Machine-learning estimates for known or invented materials (not simulated directly)

| compound | symmetry | system | theory | remark | result |
|---|---|---|---|---|---|
| YAg2Ti5Te8 | I4/mmm | (100) surface | ML-RPBE | - | adsorption energy of H by RPBE -0.3 eV |
| LiHg2AlTe4 | I-42m | - | ML-r2SCAN+rVV10 | - | bulk modulus 38 GPa |
| cubic Ag2Mn(3 3 1) | Fd-3m | - | ML-DFT-r2SCAN | - | surface energy 1.2 J/m2 |
| monoclinic Ga7Ge2(1 0 1) | C2/m | - | ML-DFT-r2SCAN | - | work function 4.3 eV |
| tetragonal K3FeSb6Ir10 | I4/m | - | ML-DFT-r2SCAN | - | resistivity at 300 K 90 μΩ cm |
| Cmcm ScSi(010) on P63/mmc Ti2AlC(0001) | - | - | ML-r2SCAN+rVV10 | this method failed a lab check | work of separation 2.8 J/m² |
| junction between In0.125Al0.875As and Hg0.5Cd0.5S, coherently strained to (001)-oriented GaAs | - | - | ML-HSE06 + spin-orbit coupling | this method failed a lab check | hole barrier from the first layer into the second 0.5 eV |
| orthorhombic NbSiS4(2 0 1) | Pmmn | - | ML-r2SCAN+D4 | - | work function 5.6 eV |